Machine-learning estimates for real and hypothetical materials

We ran ML-r2SCAN+rVV10 on AlAsO3 [P-1, triclinic] and found that its bulk modulus B0 is 42.6 GPa.
We ran ML-DFT-r2SCAN on Zr3ScSi2Ag2 [C2/m] and found that its estimated bandgap is 0.00 eV.
When Fd-3m SrPd2(111) on Pmc21 AlGaN2(110) [wurtzite (10-10)], fit 2 is calculated with ML-r2SCAN+rVV10 with HSE06 band edges (remark: this method failed a lab check), the φBn is 2.06 eV.
We ran ML-r2SCAN+rVV10 on orthorhombic Sr2PdO3 (001)/cubic SiGe (110) (remark: this method failed a lab check) and found that its work of interfacial separation is 0.76 J/m2.
When amorphous Ge26As21S53 is calculated with ML-DFT-HSE06 (remark: a learned potential made the glass), the estimated electronic gap not counting tail states is 2.49 eV.
We ran ML-DFT-r2SCAN on HfTi7MnOs3N8 [Pmmm] and found that its ρ(300 K) is 44.0 uOhm cm.
When a-Ni47La38Ir15 is calculated with ML-DFT-r2SCAN (remark: a learned potential made the glass), the mass density (ρ) is 8.90 g cm⁻³.
We ran ML-r2SCAN+U+rVV10 on V2MgO6 (110) [C2/c, monoclinic] and found that its ionization potential is 8.85 eV.